{"compound": "barium rhenium oxide (Ba7Re4O19)", "space_group": "P-6, no. 174", "method": "ML-r2SCAN", "bulk modulus K [GPa]": 81}